Estimates, from a fitted model

For each compound: ML-estimated electrical resistivity [μΩ cm]; ML-estimated highest optical phonon frequency [THz]
Ge4W5, 153 9.5
Nb2P2S, 152 13
VGe (space group #194), 98 10
Ni3Sb2S2, 48.3 11
Mn3As, 301 8.5
CePrCuSb2P, 128 8.1
Zr5Bi3, 378 6.7
SrFe2Sn2, 206 6.8
Sc6GeS5 (space group #12), 42.6 9.9
HoRh2B2C, 56 35
GdIn0.96Si1.04, 66 9.1
La3Zn0.1Ni1.9B2N2.92, 68 28
Yb2AgGe3, 80 6.6
Yb2NiPt4Ge2, 113 7.6
Ca0.94Ba0.06Bi2 (space group #63), 60 4.5
Ta8AlGaC6, 80 21